ML-r²SCAN gives Nb24Ge15Bi (space group #97) a formation energy of -0.51 eV per atom.

ML-r²SCAN predicts that Li3Lu(BO3)2 (space group P21/c) has a formation energy of -2.83 eV per atom.